Surrogate-model predictions

monoclinic HfO2, diffusing W interstitials, q = +6
functional: surrogate r2SCAN
migration energy: 2.46 eV

4H-SiC, complex of a Fe_C substitution and a K_i interstitial
functional: surrogate HSE06
remark: shallow levels aren't counted
transition level below conduction band (+2/+1): 2.33 eV